Co2Pd5PbTeP in I4mm, (114) surface by ML-r2SCAN => E_surf 0.93 J m⁻²
(1 1 2)-oriented orthorhombic ordered Ti₂Si₀.₈₇₅Ge₀.₁₂₅Au₅ surface in Pmmm by ML-r2SCAN => E_surf 1.22 J m⁻²